Surrogate-model predictions for known or invented materials (not first-principles results).

Sc₂Si₂O₇(111) covered by TiAl(101); ML-r2SCAN+rVV10 (remark: this method failed a lab check); W_sep: 1.4 J/m^2
Co(0001) on LaAlO3(10−14) (rhombohedral perovskite structure); ML-r2SCAN+rVV10 (remark: this method failed a lab check); W_sep: 1.4 J/m^2
WB(112) covered by Ru(0001); ML-r2SCAN+rVV10 (remark: this method failed a lab check); W_sep: 5.0 J/m^2
Bi(0001) on ScPO4(100) (zircon structure); ML-r2SCAN+rVV10 (remark: this method failed a lab check); W_sep: 0.3 J/m^2
Ni₂Si(101) covered by Ga(010); ML-r2SCAN+rVV10 (remark: this method failed a lab check); W_sep: 2.7 J/m^2
LiTaO₃(112̄0) covered by AgMg(110); ML-r2SCAN+rVV10 (remark: this method failed a lab check); W_sep: 1.2 J/m^2
Cu3Au(111) on ScB2(10−11) (aluminium diboride structure); ML-r2SCAN+rVV10 (remark: this method failed a lab check); W_sep: 2.9 J/m^2
polar orthorhombic hafnia-structured HfO₂(110) covered by Pt₃Sn(111); ML-r2SCAN+rVV10 (remark: this method failed a lab check); W_sep: 1.6 J/m^2
Sn-terminated Zr₂SnC(0001) covered by Au(111); ML-r2SCAN+rVV10 (remark: this method failed a lab check); W_sep: 2.2 J/m^2
Ni(001) on Ta-ended Ta2N(0001) (ε-Fe2N structure); ML-r2SCAN+rVV10 (remark: this method failed a lab check); W_sep: 5.9 J/m^2
brookite-structured TiO₂(001) covered by Zn(0001); ML-r2SCAN+rVV10 (remark: this method failed a lab check); W_sep: 0.6 J/m^2
OsB₂(110) covered by Co(0001); ML-r2SCAN+rVV10 (remark: this method failed a lab check); W_sep: 4.2 J/m^2
CuAu(101) on B-ended Mo2B(001) (CuAl2 structure); ML-r2SCAN+rVV10 (remark: this method failed a lab check); W_sep: 3.0 J/m^2
Pd₂Si(0001) covered by CuAu(101); ML-r2SCAN+rVV10 (remark: this method failed a lab check); W_sep: 2.6 J/m^2
TiN(001) on HfO2(001) (baddeleyite structure); ML-r2SCAN+rVV10 (remark: this method failed a lab check); W_sep: 1.4 J/m^2
Ta(110) on YAlO3(010) (orthorhombic perovskite structure); ML-r2SCAN+rVV10 (remark: this method failed a lab check); W_sep: 2.8 J/m^2
LaPO₄(010) covered by Mo(110); ML-r2SCAN+rVV10 (remark: this method failed a lab check); W_sep: 0.9 J/m^2
ZnF₂(110) covered by CuZn(110); ML-r2SCAN+rVV10 (remark: this method failed a lab check); W_sep: 0.6 J/m^2
CuAlO₂(011̄2) covered by Fe(110); ML-r2SCAN+rVV10 (remark: this method failed a lab check); W_sep: 1.8 J/m^2
Al3Sc(111) on Mo-ended MoC(0001) (tungsten carbide structure); ML-r2SCAN+rVV10 (remark: this method failed a lab check); W_sep: 3.8 J/m^2
N-terminated tungsten carbide-structured TaN(0001) covered by Li(110); ML-r2SCAN+rVV10 (remark: this method failed a lab check); W_sep: 4.0 J/m^2
MoB₂(101̄4) covered by W(110); ML-r2SCAN+rVV10 (remark: this method failed a lab check); W_sep: 4.8 J/m^2
Hf(0001) on Ta-ended TaB2(0001) (aluminium diboride structure); ML-r2SCAN+rVV10 (remark: this method failed a lab check); W_sep: 4.8 J/m^2
WSi₂(110) covered by Ir(001); ML-r2SCAN+rVV10 (remark: this method failed a lab check); W_sep: 5.6 J/m^2